rhombohedral Ca4PtO6 (R-3c) / ML-r2SCAN / electronic permittivity 4.35
SeTe (P1) / ML-r2SCAN and r2SCAN+rVV10 / electronic permittivity 17.7
Sr2Ag2USe5 (Cmce) / ML-r2SCAN / electronic permittivity by r2SCAN 7.38
trigonal BiMgSeI3 (P3m1) / ML-r2SCAN / electronic permittivity 6.23
trigonal Y2MgO4 (P-3m1) / ML-r2SCAN / electronic permittivity by r2SCAN 3.66
CuBe2BS4 (I-4) / ML-r2SCAN / electronic permittivity by r2SCAN 6.14
triclinic Sc4Ti3O12 (P-1) / ML-r2SCAN / electronic permittivity 5.36
Mn2SnO4 (P-3m1) / ML-r2SCAN and PBEsol+U / electronic permittivity 4.51
orthorhombic BaW2O6(TeO3) (Pccn) / ML-r2SCANh / electronic permittivity 4.02
monoclinic FeInWO6 (C2/c) / ML-HSE06 / electronic permittivity 5.18
triclinic Na2CoSn4O10 (P-1) / ML-r2SCAN+U and HSE06 / electronic permittivity 3.42
Ba2ZnGe2S7 (P-421m) / ML-r2SCAN / electronic permittivity by r2SCAN 4.79
triclinic Al2SiGeP2 (P-1) / ML-r2SCAN / electronic permittivity by r2SCAN 9.8
2H-silver aluminate / ML-HSE06 / electronic permittivity 4.91
TaH4AgBeF4 (Pna21) / ML-HSE06 / electronic permittivity 2.78
orthorhombic cesium tantalate (CsTaO3) (Amm2) / ML-r2SCAN / electronic permittivity 4.26
BeTeO3·H2O (P212121) / ML-r2SCAN / electronic permittivity 3.24
NiTiMoO6 (P-31c) / ML-HSE06 / electronic permittivity 5.88
MnZrTaO6 (P42nm) / ML-r2SCAN+U and HSE06 / electronic permittivity 4.86
Sn3As2O9 (R-3m) / ML-r2SCANh / electronic permittivity 3.45
Cd9Te7Se2 (F-43m) / ML-r2SCAN and r2SCAN+rVV10 / electronic permittivity 7.46
monoclinic NaFe5BiO10 (Cc) / ML-HSE06 / electronic permittivity 5.95
triclinic sodium ditungstate (Na2W2O7) (P-1) / ML-HSE06 / electronic permittivity 3.22
tetragonal Cs2KHfOF5 (I4mm) / ML-HSE06 / electronic permittivity 2.28